| Compound | Theory | Remark | Result |
|---|---|---|---|
| monoclinic Li₃TaO₄(001) on top of cubic AlAs(110) | ML-r2SCAN+rVV10 with HSE06 band edges | - | valence band discontinuity ΔE_v (positive if higher in Li₃TaO₄) -3.5 eV |
| monoclinic Li₃TaO₄(001) on top of cubic InSb(100) | ML-r2SCAN+rVV10 with HSE06 band edges | - | valence band discontinuity ΔE_v (positive if higher in Li₃TaO₄) -4.1 eV |
| rhombohedral MgTiO₃(011̄2) on top of cubic TbNiSb(110) | ML-r2SCAN+rVV10 with HSE06 band edges | 4f levels left out | valence band discontinuity ΔE_v (positive if higher in MgTiO₃) -4.2 eV |
| R-3m NaLuS2(0001) on P-3m1 Ge2As2Te5(0001) | ML-r2SCAN+rVV10 with HSE06 band edges | - | valence band discontinuity ΔE_v (positive if higher in NaLuS₂) 0.1 eV |
| orthorhombic Sr₂GeSe₄(010) on top of tetragonal Si₃Ge(112) [diamond structure (110)] | ML-r2SCAN+rVV10 with HSE06 band edges | - | valence band discontinuity ΔE_v (positive if higher in Sr₂GeSe₄) -1.5 eV |
| tetragonal CuInS₂(110) on top of hexagonal MoTe₂(0001) | ML-r2SCAN+rVV10 with HSE06 band edges | - | valence band discontinuity ΔE_v (positive if higher in CuInS₂) -0.3 eV |
| monoclinic Ga₂O₃(100) on top of monoclinic ZrO₂(110) | ML-r2SCAN+rVV10 with HSE06 band edges | - | valence band discontinuity ΔE_v (positive if higher in Ga₂O₃) -0.5 eV |
| tetragonal Bi₂O₂Te(101) on top of rhombohedral Al₂O₃(0001) | ML-r2SCAN+rVV10 with HSE06 band edges | - | valence band discontinuity ΔE_v (positive if higher in Bi₂O₂Te) 2.6 eV |
| P21/m HfS3(001) on R-3c Ga2O3(10-11) | ML-r2SCAN+rVV10 with HSE06 band edges | - | valence band discontinuity ΔE_v (positive if higher in HfS₃) 2.0 eV |
| orthorhombic LaYO₃(001) on top of tetragonal BaTiO₃(110), fit 2 | ML-r2SCAN+rVV10 with HSE06 band edges | - | valence band discontinuity ΔE_v (positive if higher in LaYO₃) 0.2 eV |
| orthorhombic BaZnOS(010) on top of tetragonal AlInAs₂(100) [zincblende (110)] | ML-r2SCAN+rVV10 with HSE06 band edges | - | valence band discontinuity ΔE_v (positive if higher in BaZnOS) -1.9 eV |
| cubic ZrO₂(111) on top of orthorhombic PtF₄(100) | ML-r2SCAN+rVV10 with HSE06 band edges | - | valence band discontinuity ΔE_v (positive if higher in ZrO₂) 0.3 eV |
| tetragonal Ca₂ZnN₂(001) on top of hexagonal CdS(112̄0) | ML-r2SCAN+rVV10 with HSE06 band edges | - | valence band discontinuity ΔE_v (positive if higher in Ca₂ZnN₂) 1.5 eV |
| cubic CaF₂(110) on top of cubic Mg₂Sn(110), fit 2 | ML-r2SCAN+rVV10 with HSE06 band edges | - | valence band discontinuity ΔE_v (positive if higher in CaF₂) -7.2 eV |
| cubic BaF₂(111) on top of rhombohedral CuRhO₂(011̄2) | ML-r2SCAN+rVV10 with HSE06 band edges | - | valence band discontinuity ΔE_v (positive if higher in BaF₂) -4.2 eV |
| P63mc AlN(10-10) on Cm ScAl3N4(010) [wurtzite (11-20)] | ML-r2SCAN+rVV10 with HSE06 band edges | - | valence band discontinuity ΔE_v (positive if higher in AlN) -0.2 eV |